Q: What does ML-r2SCAN+U give for Ca2CrAcO7 (Cm)?
A: The bulk modulus B0 is 71 GPa.

Task: estimate the ML-r2SCAN+rVV10 result for Br4C4S (Pc).
Answer: bulk modulus B0 11.3 GPa